These calculated values have been blurred a little, so none is exact

{"formula": "monoclinic HfO2", "sg": "P21/c", "case": "La on Hf's site next to N on O's site", "xc": "approximate HSE06", "remark": "La_Hf–N_O(0) has rearranged away from the named sites; the host may rearrange around La_Hf–N_O(0)", "binding energy (positive if they attract) (La_Hf(-1) + N_O(+1) → La_Hf–N_O(0)) [eV]": 0.47}
{"formula": "4H-SiC", "sg": "P63mc", "case": "S on C's site next to interstitial O", "xc": "approximate HSE06", "binding energy (positive if they attract) (between neutral defects) [eV]": 1.96}
{"formula": "zinc-blende InP", "sg": "F-43m", "case": "complex of the N_P substitutional defect and P occupying one In site at nearest-neighbour separation", "xc": "approximate HSE06", "binding energy (positive if they attract) (between neutral defects) [eV]": 0.06}
{"formula": "2H-WS2", "sg": "P63/mmc", "case": "complex of carbon in place of one sulfur atom and nitrogen substituting for sulfur", "xc": "approximate HSE06", "binding energy for E_F pinned at the valence band's top [eV]": -0.25}
{"formula": "diamond cubic Si", "sg": "Fd-3m", "case": "Sn on Si's site next to interstitial Ni", "xc": "approximate HSE06", "remark": "Sn_Si–Ni_i(0) is lower with its parts further apart", "binding energy (positive if they attract) (Sn_Si(0) + Ni_i(0) → Sn_Si–Ni_i(0)) [eV]": -0.27}
{"formula": "germanium", "case": "complex of the N-on-Ge substitution and one B atom in place of a host Ge atom at nearest-neighbour separation", "xc": "approximate HSE06", "neutral complex dissociation energy [eV]": 0.45}
{"formula": "bixbyite Y2O3", "case": "complex of calcium in place of one yttrium atom and a vacant yttrium site", "xc": "approximate HSE06", "remark": "the host may rearrange around Ca_Y–v_Y(0)", "neutral-state association energy [eV]": 0.9}
{"formula": "monoclinic ZrO2", "case": "C on O's site next to interstitial F", "xc": "approximate HSE06", "remark": "C_O–F_i can rearrange into a lower defect; F_i can rearrange into a lower defect", "binding energy evaluated at the conduction band's bottom [eV]": 0.02}